Machine-learning estimates, not calculations

| crystal | symmetry | case | functional | remark | result |
|---|---|---|---|---|---|
| orthorhombic Si2N2O | - | nearest-neighbour pair of a single F atom replacing N and substitutional Sb on the Si site | surrogate HSE06 | shallow levels aren't counted | transition level below conduction band (+3/+1) 5.42 eV |
| α-Al2O3 | - | Ga_O substitutional defect in the first coordination shell of an interstitial Cu atom | ML-HSE06 | shallow levels aren't counted | transition level below conduction band (+7/+5) 6.98 eV |
| wurtzite AlN | P63mc | complex of Mg on the Al site and a N interstitial | ML-HSE06 | shallow levels aren't counted | depth of the 0/-1 level below the CBM 2.74 eV |
| m-HfO2 | - | C on O's site next to interstitial Fe | ML-estimated HSE06 | shallow levels aren't counted | +8/+6 thermodynamic level below the CBM 4.28 eV |